formula & space group & case & method & remark & result \\
\hline
Fm-3m Cu(100)/Cmcm YBO3(100) stack & - & - & ML-r²SCAN+rVV10 with HSE06 band edges & this method failed a lab check & barrier height ΦBn 3.20 eV \\
Tl3MnF7 & Imm2 & - & ML-r²SCAN+U & without LO-TO splitting & highest-frequency Γ mode without LO–TO splitting 524 cm-1 \\
Fm-3m SrSe(100)/Fm-3m BaO(100) heterojunction & - & - & ML-r²SCAN+rVV10 with HSE06 band edges & - & valence band discontinuity ΔEv (positive if higher in SrSe) 0.55 eV \\
GePTeS glass (atomic ratio Ge:P:Te:S = 54:5:13:28) & - & - & ML-r²SCAN with HSE06's shift & a learned potential made the glass; this method failed a lab check & predicted optical band gap (Tauc) 0.49 eV \\
Ba5Al3Ga2N5O5 & Fmm2 & neutral Ba vacancy, Ba-rich & ML-DFT-r2SCAN & - & defect formation energy 4.80 eV \\
barium platinum silicide (BaPt2Si2) & P3m1 & - & ML-DFT-r2SCAN & - & modulus of rigidity (G) 35.3 GPa \\
Ni3Cd2Bi intermetallic & P-62m & - & ML-DFT-r2SCAN & - & room-temperature resistivity 16.6 μΩ cm \\
P63/mmc InGaO3(10-12)/Fd-3m Ge(100) heterojunction, coincidence cell 2 & - & - & ML-r²SCAN+rVV10 with HSE06 band edges & - & valence band discontinuity ΔEv (positive if higher in InGaO3) -3.57 eV \\
lithium barium aluminum sulfide (LiBa2AlS4) & P21/m & - & ML-r²SCAN+rVV10 & without LO-TO splitting & highest-frequency Γ mode without LO–TO splitting 500 cm-1 \\
sodium thulium indium selenide (Na3Tm2InSe6) & C2/m & substitutional N impurity at the Se site & ML-r²SCAN+rVV10 with HSE06 band edges & further charges may be stable; 4f levels left out & acceptor ionization energy (0/-) 0.43 eV \\
Al–In–O–N glass (21.7 at.% Al, 20.9 at.% In, 44.2 at.% O and 13.2 at.% N) & - & - & ML-DFT-r2SCAN & a learned potential made the glass & static k value 13.5 \\
Au3Mg2Zn2 intermetallic & C2/m & - & ML-DFT-r2SCAN & - & intraband plasma frequency 7.18 eV \\